Surrogate-model predictions for possibly hypothetical materials.

LaOI (lanthanum oxyiodide) (space group No. 129) by ML-r2SCAN+rVV10 -> bulk/shear modulus ratio 1.5
Sr₄SiAs₄ (space group No. 137) by ML-r2SCAN+rVV10 -> bulk/shear modulus ratio 1.6
Mg₃Ga₆Ag₃Rh₁₁W (space group No. 156) by ML-r²SCAN -> bulk/shear modulus ratio 2.6
C₁₄H₁₈N₂O₅Cd (space group No. 15) by ML-r2SCAN+rVV10 -> bulk/shear modulus ratio 2.5
SrSnOS (space group No. 36) by ML-r²SCAN -> bulk/shear modulus ratio 1.9
Sr₂Cu₂Sn (space group No. 71) by ML-r²SCAN -> bulk/shear modulus ratio 1.8
Y₂PtCuZn₄ (space group No. 95) by ML-r²SCAN -> bulk/shear modulus ratio 3.2
Rb₃SmP₂S₈ (space group No. 4) by ML-r2SCAN+rVV10 -> bulk/shear modulus ratio 1.9